## amorphous La53Sb47 oxide
ML-r2SCAN results
remark: a learned potential made the glass
form. energy: -2.71 eV atom⁻¹